Crystal  Symmetry  Case  Method  Remark  Result
Fm-3m Ir(111) contact on Fm-3m RbCl(110)  -  -  ML-r2SCAN+rVV10 with HSE06 band edges  this method failed a lab check  n-type barrier height 2.8 eV
orthorhombic Cu3Co12Se6S10  Immm, No. 71  -  ML-r2SCAN+rVV10  -  shear modulus 50 GPa
monoclinic Al3GaN4  Pm, No. 6  Ti_{Ga}  an ML model of the study of a defect (r2SCAN, against HSE06's band edges)  further charges may be stable  E_f(defect) at EF = (EV + EC)/2 for the most favorable chemical potentials 0.9 eV
Ti solute in Ni at 500 K  -  -  ML-DFT-r2SCAN  -  free energy of grain boundary segregation -0.4 eV
ZnCr2O7  P21  (001) surface  ML-RPBE  -  RPBE Ead(CO) -0.1 eV
Nd8Si3Sn3S24  P63  -  ML-DFT-r2SCAN  4f levels left out  predicted bandgap energy 2.2 eV
monoclinic Zn(OH)2·H2O  Cc, No. 9  -  ML-DFT-r2SCAN  -  predicted bandgap energy 3.9 eV
a-Se0.66As0.14Ga0.12Ge0.08  -  -  ML-r2SCAN+rVV10  a learned potential made the glass  elastic modulus (E) 18 GPa